SrCdAuAl2 [P4/nmm] by ML-DFT-r2SCAN -> least unscreened plasma energy over polarisations 4.5 eV
Ru2As [P4/nmm] by ML-DFT-r2SCAN -> least unscreened plasma energy over polarisations 2.4 eV
PrNiSn3 [Cmmm] by ML-DFT-r2SCAN -> least unscreened plasma energy over polarisations 2.2 eV
La3Ag2Sn [Cmmm] by ML-DFT-r2SCAN -> least unscreened plasma energy over polarisations 2.8 eV
La8IrCu2 [C2/m] by ML-DFT-r2SCAN -> least unscreened plasma energy over polarisations 2.1 eV
CaPd [P63/mmc] by ML-DFT-r2SCAN -> least unscreened plasma energy over polarisations 3.7 eV
PdCu3Ga8 [P4/mmm] by ML-DFT-r2SCAN -> least unscreened plasma energy over polarisations 6.8 eV
LaAg5In2 [Pm] by ML-DFT-r2SCAN -> least unscreened plasma energy over polarisations 3.8 eV
Er3CSe2 [Immm] by ML-DFT-r2SCAN -> least unscreened plasma energy over polarisations 3.2 eV
Zr2As [I4/mmm] by ML-DFT-r2SCAN -> least unscreened plasma energy over polarisations 3.0 eV
SrRuV3 [Cc] by ML-DFT-r2SCAN -> least unscreened plasma energy over polarisations 1.5 eV
Ti2Zn3CuPd3 [I4/mmm] by ML-DFT-r2SCAN -> least unscreened plasma energy over polarisations 2.4 eV